| formula | symmetry | theory | bulk elastic modulus [GPa] |
|---|---|---|---|
| Ca2LuInSe4 | Cmmm | ML-r²SCAN | 50.0 |
| orthorhombic thorium manganese iron oxide Th$_{6}$MnFe$_{3}$O$_{14}$ | Pbcn, orthorhombic | ML-r²SCAN+U | 160 |
| orthorhombic Mg$_{2}$ScAl$_{3}$SbP$_{4}$N$_{3}$ | Pmn2$_{1}$, orthorhombic | ML-r²SCAN | 102 |
| orthorhombic HfZrGa intermetallic | Fmmm, orthorhombic | ML-r²SCAN | 119 |
| tetragonal calcium samarium tin antimonide Ca$_{8}$Sm$_{2}$Sn$_{3}$Sb$_{3}$ | P4$_{2}$/mmc, tetragonal | ML-r²SCAN | 43.2 |
| orthorhombic zirconium gallium palladium selenide Zr$_{6}$Ga$_{3}$Pd$_{3}$Se$_{8}$ | Cmme, orthorhombic | ML-r²SCAN | 104 |
| tetragonal LaIr$_{2}$Li$_{2}$ intermetallic | P4/mmm, tetragonal | ML-r²SCAN | 94 |
| rhombohedral CaZn$_{3}$TiTc$_{3}$O$_{12}$ | R$\bar{3}$, rhombohedral | ML-r²SCAN+U | 211 |
| tetragonal praseodymium cobalt antimonide PrCoSb$_{2}$ | P4/nmm, tetragonal | ML-r²SCAN | 71 |
| trigonal Sr$_{2}$InSiAg$_{8}$Sn$_{3}$ | P3m1, trigonal | ML-r²SCAN | 62 |
| tetragonal B$_{2}$SeS$_{2}$ | I$\bar{4}$, tetragonal | ML-r²SCAN+rVV10 | 98 |
| rhombohedral rubidium thallium copper sulfide Rb$_{3}$Tl$_{2}$Cu$_{7}$S$_{6}$ | R$\bar{3}$c, rhombohedral | ML-r²SCAN | 19.0 |